compound; space group; functional; remark; result
LaB2C; #55; ML-PBEsol; -; compression modulus 155 GPa
amorphous Al53Sb47 oxide; -; ML-HSE06; a learned potential made the glass; estimated energy gap including band tails 3.99 eV